Estimates from a network trained on simulations for possibly hypothetical materials (not calculations):

With ML-r²SCAN+rVV10 with HSE06 band edges, we obtain for Pt(100)/HoN(100) (remark: this method failed a lab check; 4f levels left out) a hole injection barrier of 0.66 eV.